ML-r²SCAN predicts that the (011) facet of Al$_2$HgS$_4$ (Pc) (from the bulk band edges) has an ionization energy of 7.00 eV.

ML-r²SCAN predicts that the (011) facet of NiKF$_5$ (P2$_1$2$_1$2$_1$) (from the bulk band edges) has an ionization energy of 9.16 eV.

ML-HSE gives the (100) surface of YVSbO6 (Cc) (from the bulk band edges) an ionization energy of 6.93 eV.

ML-HSE predicts that the (100) facet of Ga$_{14}$CrRbTe$_{23}$ (Pnma) (from the bulk band edges) has an ionization energy of 5.25 eV.

ML-r²SCAN gives the (110) surface of Mg3Zn15Ge2F40 (P1) (from the bulk band edges) an ionization energy of 7.10 eV.

ML-r²SCAN gives the (101) facet of Zn$_2$OSe (I-42d) (from the bulk band edges) an ionization energy of 6.03 eV.

ML-r2SCAN+rVV10 predicts that the (130) facet of Al$_2$CdF$_8$ (P4$_2$/n) (from the bulk band edges) has an ionization energy of 10.60 eV.

ML-HSE predicts that the (110) surface of NH4CrF4 (P42/mbc) (from the bulk band edges) has an ionization energy of 8.00 eV.

ML-r²SCAN predicts that the (100) facet of Ta$_2$Ba$_2$N$_6$ (P2$_1$/c) (from the bulk band edges) has an ionization energy of 2.81 eV.

ML-r2SCAN+rVV10 gives the (011) facet of NbAg$_3$Te$_2$S$_2$ (Cmm2) (from the bulk band edges) an ionization energy of 4.79 eV.

ML-HSE predicts that the (001) facet of potassium manganese(II) phosphate (KMnPO$_4$) (P-1) (from the bulk band edges) has an ionization energy of 5.42 eV.

ML-HSE gives the (100) facet of MgCaBaP$_2$ (Cmc2$_1$) (from the bulk band edges) an ionization energy of 3.99 eV.

ML-r2SCAN+rVV10 gives the (100) facet of BiMgKAs$_2$ (P-1) (from the bulk band edges) an ionization energy of 3.56 eV.

ML-HSE gives the (011) facet of C$_6$H$_{10}$Ag$_2$I$_2$N$_2$S$_2$ (P-1) (from the bulk band edges) an ionization energy of 5.97 eV.

ML-HSE gives the (100) facet of B$_2$OS$_2$ (I4$_1$md) (from the bulk band edges) an ionization energy of 7.14 eV.

ML-HSE predicts that the (111) facet of C$_{10}$H$_{20}$I$_2$Si$_2$ (P-1) (from the bulk band edges) has an ionization energy of 5.55 eV.

ML-HSE gives the (001) facet of BeSr$_2$Ba$_2$O$_5$ (P2$_1$2$_1$2$_1$) (from the bulk band edges) an ionization energy of 3.60 eV.

ML-HSE gives the (001) facet of FeBa$_2$O$_3$F (P4/nmm) (from the bulk band edges) an ionization energy of 4.22 eV.

ML-r2SCAN+U predicts that the (0001) facet of FeRh$_3$O$_6$ (R-3) (from the bulk band edges) has an ionization energy of 5.03 eV.

ML-HSE gives the (110) facet of sillenite TiBi$_{12}$O$_{20}$ (from the bulk band edges) an ionization energy of 6.08 eV.

ML-r²SCAN gives the (11-2) facet of lithium carbodiimide (Li$_2$CN$_2$) (C2/m) (from the bulk band edges) an ionization energy of 5.27 eV.

ML-HSE gives the (100) facet of Li$_{16}$O$_7$ (Fm-3m) (from the bulk band edges) an ionization energy of 3.64 eV.

ML-HSE predicts that the (310) surface of Ca4B6O13 (I-43m) (from the bulk band edges) has an ionization energy of 7.08 eV.

ML-HSE predicts that the (100) facet of Cs$_4$Re$_6$C$_4$Sb$_4$S$_9$ (P-1) (from the bulk band edges) has an ionization energy of 4.02 eV.

ML-r2SCAN+rVV10 gives the (201) facet of Pb$_6$Se$_5$S (C2/m) (from the bulk band edges) an ionization energy of 4.43 eV.

ML-HSE gives the (10-1) facet of Al$_2$MgCaSi$_2$N$_6$ (P2$_1$) (from the bulk band edges) an ionization energy of 5.34 eV.

ML-r2SCAN+rVV10 gives the (110) surface of Tl2Se3 (Cmc21) (from the bulk band edges) an ionization energy of 4.78 eV.

ML-HSE predicts that the (100) surface of ZnPa2O6 (C2/m) (from the bulk band edges) has an ionization energy of 7.26 eV.

ML-HSE gives the (0001) facet of ordered LiBa$_{0.5}$Sr$_{0.5}$Sb (P-3m1) (from the bulk band edges) an ionization energy of 2.03 eV.

ML-r2SCAN+U gives the (100) facet of WVCrO$_6$ (P4$_2$nm) (from the bulk band edges) an ionization energy of 6.71 eV.

ML-HSE predicts that the (011) facet of C$_6$H$_6$ClNO$_2$S (Cc) (from the bulk band edges) has an ionization energy of 6.83 eV.

ML-r²SCAN predicts that the (100) facet of HfCa$_7$N$_6$ (Pbcn) (from the bulk band edges) has an ionization energy of 2.32 eV.